Estimates for ideal, clean interfaces

With ML-predicted r2SCAN+rVV10, we obtain for Pm-3m MgAu(100) on top of R-3m MoB2(01-12) a work of separation of 2.6 J/m².
With ML-predicted r2SCAN+rVV10, we obtain for P4/mmm TiAl(101) on top of P63/mmc MoSe2(0001) (remark: this method failed a lab check: work of separation) a work of separation of 1 J/m².
Calculations on I4/mmm WSi2(001) on P4/mmm NbRu(111) with ML-predicted r2SCAN+rVV10 yield a work of separation of 5 J/m².
Calculations on I-42d MgGeP2(101) on R-3m SrCN2(11-20) with ML-predicted r2SCAN+rVV10 yield a work of separation of 1.2 J/m².
Calculations on P63/mmc La(0001) on top of F-43m ErAuSn(110) with ML-predicted r2SCAN+rVV10 (remark: this method failed a lab check: work of separation) yield a work of separation of 2.4 J/m².
With ML-predicted r2SCAN+rVV10, we obtain for I4/mmm In(001) on top of I4/mmm Gd2BiO2(001) a work of separation of 1.7 J/m².
Calculations on Pm-3m Ti3InN(110) on Cmce Ba2PdF6(100) with ML-predicted r2SCAN+rVV10 (remark: this method failed a lab check: work of separation) yield a work of separation of 2.1 J/m².
With ML-predicted r2SCAN+rVV10, we obtain for Ru(0001) on top of polar orthorhombic hafnia-type ZrO2(210) (remark: this method failed a lab check: a work of adhesion's change between two substrates) a work of separation of 1.4 J/m².